# Output of a DFT surrogate for materials that may not exist (not first-principles results)

ZnS0.9375Se0.0625/Zn0.5Mg0.5S on Hg0.1875Mg0.8125S(001) / ML-HSE06 + spin-orbit coupling (remark: this method failed a lab check) / electron barrier from the first layer into the second: 0.24 eV
In₀.₁₈₇₅Ga₀.₈₁₂₅P/Al₀.₄₃₇₅Ga₀.₅₆₂₅As heterojunction, strained to Al₀.₃₁₂₅Ga₀.₆₈₇₅As (001) / ML-HSE06 + spin-orbit coupling (remark: this method failed a lab check) / electron barrier from the first layer into the second: 0.18 eV
GaAs/Cd₀.₅₆₂₅Mg₀.₄₃₇₅Te heterojunction, strained to AlAs (001) / ML-HSE06 + spin-orbit coupling (remark: this method failed a lab check) / electron barrier from the first layer into the second: 0.17 eV
In₀.₁₈₇₅Ga₀.₈₁₂₅As₀.₃₁₂₅P₀.₆₈₇₅/In₀.₂₅Ga₀.₇₅As₀.₇₅Sb₀.₂₅ heterojunction, strained to In₀.₃₇₅Al₀.₆₂₅As (001) / ML-HSE06 + spin-orbit coupling (remark: this method failed a lab check) / electron barrier from the first layer into the second: -0.30 eV